# Output of a DFT surrogate for possibly hypothetical materials (not calculations)

When Hf₈Zr₉Sc₆NbN₂₄ in C2/m is calculated with ML-r²SCAN, the incompressibility is 252 GPa.
When ordered K₀.₅Li₀.₅GaTeS in P42₁2 is calculated with ML-r2SCAN+rVV10, the incompressibility is 27.7 GPa.
We ran ML-r²SCAN on Ta₂₄Pt₁₄N₉ in Pna2₁ and found that its incompressibility is 281 GPa.
We ran ML-r²SCAN on CsCdIn₂As₃ in Cmmm and found that its incompressibility is 33.5 GPa.
We ran ML-r²SCAN on AgAu₆Zn₃ in P2₁/m and found that its incompressibility is 132 GPa.
We ran ML-r2SCAN+rVV10 on Pd₄SnBi in Pmn2₁ and found that its incompressibility is 134 GPa.
We ran ML-r2SCAN+U on MgCoSnF₆ in C2/c and found that its incompressibility is 64 GPa.
When CsZn7BiTe8S3 in P-1 is calculated with ML-r2SCAN+rVV10, the incompressibility is 28.9 GPa.